Q: What does ML-HSE06 give for BaSrMgAsP (space group C2/c)?
A: The predicted band gap with spin-orbit coupling is 1.58 eV.